Estimated by a model fitted to DFT

{"compound": "tetragonal Mo5Si3(101)/δ-Ni2Si(001) stack", "method": "surrogate r2SCAN+rVV10", "interface separation energy [J/m²]": 4.29}
{"compound": "cubic BaNbO3(100)/PbFCl-type LaSF(001) stack", "method": "surrogate r2SCAN+rVV10", "remark": "this method failed a lab check: work of separation", "interface separation energy [J/m²]": 1.54}
{"compound": "hexagonal AlB2(10-12)/monoclinic GaTe(20-1) stack", "method": "surrogate r2SCAN+rVV10", "remark": "this method failed a lab check: work of separation", "interface separation energy [J/m²]": 0.32}
{"compound": "PbFCl-type BaHCl(001)/cubic CdSe(110) stack", "method": "surrogate r2SCAN+rVV10", "interface separation energy [J/m²]": 0.26}
{"compound": "cubic LaSn3(110)/orthorhombic Y4C5(010) stack", "method": "surrogate r2SCAN+rVV10", "interface separation energy [J/m²]": 1.94}
{"compound": "cubic Nb3Pt(111)/hexagonal Ru(0001) stack", "method": "surrogate r2SCAN+rVV10", "interface separation energy [J/m²]": 4.86}
{"compound": "tetragonal NbP(101)/cubic SnTe(111) stack", "method": "surrogate r2SCAN+rVV10", "remark": "this method failed a lab check: work of separation", "interface separation energy [J/m²]": 1.13}
{"compound": "hexagonal Hf(10-11)/orthorhombic Cu2GeTe3(121) stack", "method": "surrogate r2SCAN+rVV10", "interface separation energy [J/m²]": 2.86}
{"compound": "Sr(001) in contact with fluorite-type CeO2(110)", "method": "surrogate r2SCAN+rVV10", "remark": "this method failed a lab check: a work of adhesion's change between two substrates", "work of interfacial separation per unit area [J/m²]": 2.15}
{"compound": "hexagonal Mn5Ge3(10-10)/pyrite-type PdAs2(110) stack", "method": "surrogate r2SCAN+rVV10", "interface separation energy [J/m²]": 1.88}
{"compound": "B20 PdGa(100)/cubic LaRu2(100) stack", "method": "surrogate r2SCAN+rVV10", "interface separation energy [J/m²]": 2.78}
{"compound": "TiAl(101) in contact with cubic perovskite-type SrVO3(110)", "method": "surrogate r2SCAN+rVV10", "remark": "this method has passed no lab check, and failed one on pairs that react", "work of interfacial separation per unit area [J/m²]": 2.34}
{"compound": "TiAl(101) in contact with thortveitite-type Sc2Si2O7(110)", "method": "surrogate r2SCAN+rVV10", "remark": "this method failed a lab check: a work of adhesion's change between two substrates", "work of interfacial separation per unit area [J/m²]": 1.31}
{"compound": "P63/mmc Zr(10-10) on R-3m SrNiF6(11-20)", "method": "surrogate r2SCAN+rVV10", "remark": "this method failed a lab check: work of separation", "interface separation energy [J/m²]": 6.22}
{"compound": "Fm-3m CeO2(110) on Pmc21 AlGaN2(100) [wurtzite (11-20)]", "method": "surrogate r2SCAN+rVV10", "interface separation energy [J/m²]": 1.83}
{"compound": "cubic ZnS(110)/orthorhombic Ba2ZnBi2(011) stack", "method": "surrogate r2SCAN+rVV10", "interface separation energy [J/m²]": 0.65}